Estimated by a model fitted to DFT

Compound	Symmetry	Case	Theory	Result
zinc-blende SiGe	-	Cu in an interstitial position complexed with Fe in an interstitial position (Cu_i–Fe_i), ordered alloy	ML-predicted HSE	binding energy E_b (neutral pair from neutral constituents, energy cost of separating the pair) 0.47 eV
wurtzite beryllium monoxide	P6_3mc	As hopping between interstitial positions, q = +5	estimated HSE	migration barrier 3.47 eV